These calculated values have been blurred a little, so none is exact

{"compound": "beta-Ga2O3", "space_group": "C2/m", "system": "Be on the Ga sublattice adjacent to a single Ti atom replacing Ga", "method": "approximate HSE06", "remark": "the host may rearrange around Be_Ga–Ti_Ga(+2)", "binding energy (positive if they attract) (Fermi level at the host's own trapped hole's level) [eV]": -0.37}
{"compound": "bixbyite In2O3", "system": "Mo occupying one In site next to Si occupying one In site", "method": "approximate HSE06", "binding energy (positive if they attract) (Fermi level at the conduction band's bottom) [eV]": -0.19}
{"compound": "2H-MoS2", "space_group": "P63/mmc", "system": "Cl on S's site next to W on Mo's site", "method": "approximate HSE06", "binding energy (positive if they attract) (Fermi level at mid-gap) [eV]": -0.17}
{"compound": "α-Al2O3", "space_group": "R-3c", "system": "carbon atom occupying an oxygen site paired with nitrogen in place of one oxygen atom", "method": "approximate HSE06", "remark": "C_O–N_O(+5) may not be converged; the host may rearrange around C_O–N_O(+3)", "transition level above valence band (+5/+3) [eV]": 1.7}